Surrogate-model predictions

{"formula": "monoclinic ZrO2", "sg": "P21/c", "case": "C on Zr's site next to Ta on Zr's site", "xc": "estimated hybrid DFT (HSE06)", "remark": "shallow levels aren't counted", "(+3/+2) thermodynamic transition level above the valence band edge [eV]": 0.31}
{"formula": "monoclinic Ga2O3", "case": "S-Sc pair (SO–ScGa)", "xc": "estimated hybrid DFT (HSE06)", "remark": "shallow levels aren't counted", "(+4/+2) thermodynamic transition level above the valence band edge [eV]": 1.23}
{"formula": "wurtzite BeO", "case": "Ge-N pair (GeBe–NO)", "xc": "ML-hybrid DFT (HSE06)", "remark": "shallow levels aren't counted", "(-1/-3) thermodynamic transition level above the valence band edge [eV]": 8.81}
{"formula": "tetragonal GeO2", "case": "Ba-Fe pair (BaGe–FeGe)", "xc": "estimated hybrid DFT (HSE06)", "remark": "shallow levels aren't counted", "(0/-1) thermodynamic transition level above the valence band edge [eV]": 1.45}
{"formula": "β-Si3N4", "sg": "P63/m", "case": "Mg-Sn pair (MgSi–SnSi)", "xc": "ML-estimated hybrid DFT (HSE06)", "remark": "shallow levels aren't counted", "(-1/-2) thermodynamic transition level above the valence band edge [eV]": 1.56}
{"formula": "anatase TiO2", "case": "Ga-Sn pair (GaTi–SnTi)", "xc": "ML-predicted hybrid DFT (HSE06)", "remark": "shallow levels aren't counted", "(+1/0) thermodynamic transition level above the valence band edge [eV]": 0.69}
{"formula": "HfO2", "sg": "Pca21", "case": "B on Hf's site next to C on O's site", "xc": "surrogate hybrid DFT (HSE06)", "remark": "shallow levels aren't counted", "(0/-3) thermodynamic transition level above the valence band edge [eV]": 3.74}
{"formula": "4H-SiC", "sg": "P63mc", "case": "N-Na pair (N_i–Na_i)", "xc": "ML-estimated hybrid DFT (HSE06)", "remark": "shallow levels aren't counted", "(+2/+1) thermodynamic transition level above the valence band edge [eV]": 0.45}
{"formula": "zinc-blende Si0.5Ge0.5", "sg": "F-43m", "case": "Sn-N pair (Sn_Ge–N_i), atomically ordered alloy", "xc": "ML-estimated hybrid DFT (HSE06)", "remark": "shallow levels aren't counted", "(0/-1) thermodynamic transition level above the valence band edge [eV]": 0.62}
{"formula": "rhombohedral LaAlO3", "sg": "R-3c", "case": "Si on Al's site next to Y on Al's site", "xc": "ML-hybrid DFT (HSE06)", "remark": "shallow levels aren't counted", "(+2/+1) thermodynamic transition level above the valence band edge [eV]": 0.19}
{"formula": "cubic Sc2O3", "sg": "Ia-3", "case": "Cl-F pair (ClO–FO)", "xc": "ML-hybrid DFT (HSE06)", "remark": "shallow levels aren't counted", "(-1/-2) thermodynamic transition level above the valence band edge [eV]": 5.5}
{"formula": "α-quartz SiO2", "sg": "P3221", "case": "Nb on Si's site next to interstitial F", "xc": "surrogate hybrid DFT (HSE06)", "remark": "shallow levels aren't counted", "(-1/-2) thermodynamic transition level above the valence band edge [eV]": 6.96}
{"formula": "cubic diamond (C)", "case": "Au-K pair (Au_C–K_i)", "xc": "ML-predicted hybrid DFT (HSE06)", "remark": "shallow levels aren't counted", "(0/-1) thermodynamic transition level above the valence band edge [eV]": 2.81}
{"formula": "InGaZnO4", "sg": "P2/m", "case": "Mn-Ti pair (MnZn–TiZn), atomically ordered alloy", "xc": "surrogate hybrid DFT (HSE06)", "remark": "shallow levels aren't counted", "(+3/+2) thermodynamic transition level above the valence band edge [eV]": 0.61}
{"formula": "zinc-blende GaAs", "sg": "F-43m", "case": "O on As's site next to Se on As's site", "xc": "ML-estimated hybrid DFT (HSE06)", "remark": "shallow levels aren't counted", "(+2/0) thermodynamic transition level above the valence band edge [eV]": 0.54}
{"formula": "sapphire (Al2O3)", "case": "F-Fe pair (FO–FeAl)", "xc": "ML-hybrid DFT (HSE06)", "remark": "shallow levels aren't counted", "(0/-1) thermodynamic transition level above the valence band edge [eV]": 6.82}
{"formula": "2H-WSe2", "sg": "P63/mmc", "case": "Fe-K pair (Fe_W–K_i)", "xc": "estimated hybrid DFT (HSE06)", "remark": "shallow levels aren't counted", "(+1/-1) thermodynamic transition level above the valence band edge [eV]": 0.68}
{"formula": "ZrSiO4", "sg": "I41/amd", "case": "C on O's site next to interstitial Cu", "xc": "ML-estimated hybrid DFT (HSE06)", "remark": "shallow levels aren't counted", "(+1/0) thermodynamic transition level above the valence band edge [eV]": 2.95}
{"formula": "h-BN", "case": "Nb-Na pair (Nb_B–Na_i)", "xc": "ML-predicted hybrid DFT (HSE06)", "remark": "shallow levels aren't counted", "(+1/0) thermodynamic transition level above the valence band edge [eV]": 3.7}
{"formula": "diamond cubic Si", "case": "C-Li pair (C_i–Li_i)", "xc": "estimated hybrid DFT (HSE06)", "remark": "shallow levels aren't counted", "(0/-1) thermodynamic transition level above the valence band edge [eV]": 1.05}
{"formula": "hexagonal La2O3", "sg": "P-3m1", "case": "Hf-Mn pair (HfLa–MnLa)", "xc": "ML-hybrid DFT (HSE06)", "remark": "shallow levels aren't counted", "(-1/-2) thermodynamic transition level above the valence band edge [eV]": 4.88}
{"formula": "alpha-Ge", "case": "S-N pair (S_Ge–N_i)", "xc": "estimated hybrid DFT (HSE06)", "remark": "shallow levels aren't counted", "(+1/0) thermodynamic transition level above the valence band edge [eV]": 0.54}
{"formula": "2H-WS2", "sg": "P63/mmc", "case": "Si-Y pair (SiS–YW)", "xc": "ML-estimated hybrid DFT (HSE06)", "remark": "shallow levels aren't counted", "(-1/-2) thermodynamic transition level above the valence band edge [eV]": 1.06}
{"formula": "wurtzite GaN", "sg": "P63mc", "case": "Hf on Ga's site next to interstitial H", "xc": "estimated hybrid DFT (HSE06)", "remark": "shallow levels aren't counted", "(+2/0) thermodynamic transition level above the valence band edge [eV]": 2.1}
{"formula": "2H-MoS2", "sg": "P63/mmc", "case": "F-Y pair (FS–YMo)", "xc": "estimated hybrid DFT (HSE06)", "remark": "shallow levels aren't counted", "(-1/-2) thermodynamic transition level above the valence band edge [eV]": 1.14}
{"formula": "HfZrO4", "sg": "Pc", "case": "F on O's site next to Sc on Zr's site, an ordered alloy", "xc": "surrogate hybrid DFT (HSE06)", "remark": "shallow levels aren't counted", "(0/-2) thermodynamic transition level above the valence band edge [eV]": 5.44}
{"formula": "sinoite (Si2N2O)", "case": "Mg-Zn pair (MgSi–ZnSi)", "xc": "estimated hybrid DFT (HSE06)", "remark": "shallow levels aren't counted", "(-3/-4) thermodynamic transition level above the valence band edge [eV]": 3.52}
{"formula": "wurtzite AlN", "sg": "P63mc", "case": "S on N's site next to interstitial Co", "xc": "estimated hybrid DFT (HSE06)", "remark": "shallow levels aren't counted", "(+2/+1) thermodynamic transition level above the valence band edge [eV]": 3.77}